Properties predicted by machine learning for possibly hypothetical materials:

[ML-r²SCAN] SrScCr3Te8Rh5 (space group R-3, no. 148): bulk modulus = 77 GPa
[ML-HSE06 + SOC] GaAs0.3125Sb0.6875/In0.25Ga0.75Sb heterojunction on InP(001) (remark: this method failed a lab check): conduction band offset Ec(In0.25Ga0.75Sb) − Ec(GaAs0.3125Sb0.6875) = 0.1 eV
[ML-r²SCAN] ZrNb9Al6Fe3Ni (space group P4/mmm, no. 123): estimated energy band gap = 0.0 eV
[ML-r²SCAN] Hf7FeNi2Ir2 intermetallic (space group P-3, no. 147): formation energy per atom = -0.5 eV atom⁻¹
[ML-HSE] LiAgPuBr6 (lithium silver plutonium bromide) (space group P-31c, no. 163): estimated energy band gap = 1.4 eV
[ML-HSE] CoRhSi (cobalt rhodium silicide) (space group P4/nmm, no. 129): estimated energy band gap = 0.0 eV
[ML-HSE] NH4Al(NH3)F4 (space group P-1, no. 2): ε∞ = 2.1
[ML-r2SCAN+U and HSE06] Ca6FeCrN6 (calcium iron chromium nitride) (space group R3, no. 146): static dielectric constant ε0 = 15
[ML-r²SCAN] FrK3As2O5 (space group Cm, no. 8): effective mass (holes) = 4 m_e
[ML-r2SCAN+U] GaMoO4 (gallium molybdenum oxide) (space group P21/c, no. 14): estimated energy band gap = 1.5 eV
[ML-r2SCAN+rVV10 with HSE06 band edges] P-6m2 WN(10-12) on P4/nmm CaTiSb2(001) (remark: this method failed a lab check): Ec − EF at the interface = 0.2 eV
[ML-r2SCAN+rVV10 with HSE06 band edges] CaMg2N2(0001) grown on cubic C(111): valence band offset Ev(CaMg2N2) − Ev(C) = 0.6 eV
[ML-r²SCAN] AcHf7Nb4C12 (actinium hafnium niobium carbide) (space group P63/m, no. 176): G = 161 GPa
[ML-DD-RSH-CAM] BaIn2O4 (space group P21/m), Sr on Ba's site (remark: further charges may be stable): donor level (1+/0) above Ev = 1.2 eV
[ML-r²SCAN] Ba(SbF4)2 (space group C2/m) (remark: without LO-TO splitting): top zone-centre optical mode = 519 1/cm
[ML-RPBE] Al2ZnFeNi11Au8 (space group C2), (001) surface: O adsorption energy (RPBE) = 2.1 eV
[ML-r²SCAN] La2Bi5Ag5 intermetallic (space group Pmmm, no. 47), neutral vacancy on the La sublattice (V_La), La-rich: formation energy E_f = 3.5 eV
[an ML model of a dielectric-dependent hybrid + SOC] KTa0.25Nb0.75O3/La0.5Y0.5ScO3 on La0.5Y0.5ScO3(001) (remark: this method failed a lab check): valence band offset Ev(KTa0.25Nb0.75O3) − Ev(La0.5Y0.5ScO3) = 0.2 eV
[ML-r2SCAN+rVV10] Mg3Al2O6 (magnesium aluminum oxide) (space group I4/mmm, no. 139): bulk modulus = 172 GPa
[ML-r2SCAN+rVV10] amorphous InPTeS (atomic ratio In:P:Te:S = 55:12:28:5) (remark: a learned potential made the glass): formation energy = -0.2 eV atom⁻¹
[ML-r2SCAN with HSE06 band edges] GaN(000-1) contacted by ScZn (remark: this method failed a lab check): Ec − EF at the interface = 0.4 eV
[ML-r2SCAN with HSE06 band edges] Zn2W3O8 (zinc tungsten oxide) (space group P63mc, no. 186), Al replacing Zn (Al_Zn) (remark: further charges may be stable): donor level (1+/0) above Ev = 2.6 eV
[ML-r2SCAN+rVV10 with HSE06 band edges] Pd(111) on HfO2(−111) (baddeleyite structure): Ec − EF at the interface = 2.6 eV
[ML-r2SCANh] Ca16PtZr15O48 (calcium platinum zirconium oxide) (space group P-1, no. 2): estimated energy band gap = 3.9 eV